This document contains no calculations or measurements, only machine-learned estimates of what each named method would give. Some random noise has been added.

Turning to C on a host lattice site at the interface that Si(001) forms with Ba (remark: an idealized interface), the ML-estimated r2SCAN interface segregation energy amounts to -0.1 eV.
For the amorphous In0.9P0.1O1.6/Si(001) interface with a single Ag interstitial (remark: an idealized interface; a learned potential made the glass), the ML-estimated r2SCAN minimum segregation energy (interface minus semiconductor interior, at the most favourable site) is about -1.4 eV.
ML-estimated HSE06 predicts the defect-defect binding energy for the nearest-neighbour configuration of a single O interstitial and the Y_Si substitutional defect in silicon (remark: all defects neutral) to be 1.3 eV.
The predicted trap binding energy (last interstitial only, all species neutral, positive if trapped) for a vacancy decorated with two Be on adjacent substitutional sites in silicon after capturing the vanadium interstitial, using ML-estimated HSE06, is 2.0 eV.
The energy of segregation (dopant at the optimal interface site minus dopant in the semiconductor) obtained with ML-estimated r2SCAN for the Te-on-Si substitution at the interface that Si(001) forms with amorphous La2O3 (remark: an idealized interface; a learned potential made the glass) is -0.4 eV.
With exchange and correlation described by ML-estimated r2SCAN, the relaxed work of separation (impurity left on the energetically preferred surface) for the Mo(110)-on-LiF(001) (rock salt structure) interface carrying a sheet density of 9.5e14 S atoms per cm² (remark: not checked against measurements) is 0.2 J/m².
Here the binding energy for monolayer MoSe2 with a single S atom replacing Se sitting right next to an added O atom on top of the layer (remark: all defects neutral) is given by ML-estimated HSE06 as 1.1 eV.
Next is an extra Mn atom between lattice sites paired with Co occupying one Mo site at nearest-neighbour distance in MoS2 (P63/mmc), where ML-estimated HSE06 puts the pair binding strength (energy by which the neutral pair lies below its separate neutral constituents) at 2.1 eV.
The pairwise binding energy obtained with ML-estimated HSE06 for a single Nb atom replacing W next to Ge at a site normally held by W in monolayer WSe2 (remark: all defects neutral) is about 1.01 eV.
The ML-estimated HSE06 result for the defect-pair binding energy (all species neutral, positive for attraction) of the 1NN complex of one Sc atom in an interstitial position with Pd at a site normally held by Si in Si is 1.8 eV.
In this work, the binding energy for an extra Cu atom on the monolayer as a nearest neighbour of the Cd_W substitutional defect in monolayer WSe2 (remark: all defects neutral) at the ML-estimated HSE06 level is 2.0 eV.
Q: What is the ML-estimated HSE06 binding energy (drop in energy from two distant neutral defects to one neutral pair) for a complex of H on the O sublattice and the Nb-on-Ga substitution at nearest-neighbour separation in Ga2O3 (C2/m)? A: 0.6 eV.
Question: For Cr3Ge on SiGe(001) with one S atom in place of a host Si atom at the interface (remark: an idealized interface), what is the minimum segregation energy (interface minus semiconductor interior, at the most favourable site) in ML-estimated r2SCAN? Answer: -2.24 eV.
Based on ML-estimated HSE06, the neutral-pair binding energy for the nearest-neighbour pair of Cl at an interstitial site and the Se_N substitutional defect in cubic BN is estimated at about 3.68 eV.
In this work, the work of adhesion (energy per area to part the interface into relaxed surfaces, leaving the impurity where the energy is lower) for an interface holding F impurities at 1.4e15 cm⁻² between Y(0001) and MgO(001) (rock salt structure) (remark: not checked against measurements) at the ML-estimated r2SCAN level is 0.7 J/m2.
For a system consisting of the first-neighbour pair formed by one Cl atom in an interstitial position and substitutional Hf on the Ga site in zinc-blende GaAs, the ML-estimated HSE06 neutral binding energy (referenced to the two isolated neutral defects, positive if pairing is favoured) is about 2.3 eV.
